ML estimates for known or invented materials.

nowackiite (Zn3Cu6As4S12), F_S, in the growth regime where the defect forms most readily by ML-r2SCAN with HSE06 band edges (remark: further charges may be stable) → formation energy with the Fermi level at midgap 1.29 eV